compound & symmetry & case & functional & remark & result \\
\hline
amorphous Y59Si41 oxynitride with 6% N & - & - & ML-DFT-r2SCAN & a learned potential made the glass & energy of formation per atom -3.34 eV per atom \\
Sn$_{12}$Cu$_{2}$Li(131) surface & C2/m & - & ML-DFT-r2SCAN & - & E$_{surf}$ 0.46 J m⁻² \\
Cu$_{5}$Si$_{3}$ & P-3m1 & - & ML-DFT-r2SCAN & - & modulus of rigidity 40.1 GPa \\
Ta$_{3}$Mo on an Al$_{2}$O$_{3}$ substrate & - & - & ML-DFT-r2SCAN & a learned potential made the glass; this method failed a lab check & gate electrode EWF 3.90 eV \\
Ga$_{2}$BeGeP$_{4}$ & I-4 & interstitial sodium atom (Na$_{i}$) & an ML model of the study of a defect (r²SCAN, against HSE06's band edges, with one trapped carrier's self-interaction removed) & further charges may be stable & energy of formation of the defect with the Fermi energy at the gap centre, in the growth limit that favours it 2.16 eV \\
Si(101) surface & Imma & - & ML-r²SCAN+rVV10 & - & ionization potential (IP) 5.03 eV \\
U4CuTe3 & R-3m & - & ML-r²SCAN+rVV10 & - & modulus of rigidity 29.5 GPa \\
Zr$_{4}$CaSrO$_{10}$ & Cmcm & pair of Zr_Sr and Sr_Zr antisite defects, charge: 0 & ML-DFT-r2SCAN & - & energy cost of swapping two nearby atoms 2.40 eV \\
Ag3PS4 & Pmn21 & neutral Ag vacancy, Ag-rich & ML-DFT-r2SCAN & - & E$_{form}$ 0.64 eV \\
amorphous W60La36Sr4 oxide & - & - & ML-r²SCAN with HSE06's shift & a learned potential made the glass; this method failed a lab check & predicted Tauc bandgap E$_{g}$ 4.44 eV \\
Zn$_{4}$Au$_{2}$Ag$_{3}$ & C2/m & - & ML-DFT-r2SCAN & - & modulus of rigidity 26.4 GPa \\
amorphous MgO-Y$_{2}$O$_{3}$-SiO$_{2}$ (15.7 mol% SiO$_{2}$ and 12.4 mol% Y$_{2}$O$_{3}$, balance MgO) & - & - & ML-DFT-r2SCAN & a learned potential made the glass & energy of formation per atom -3.08 eV per atom \\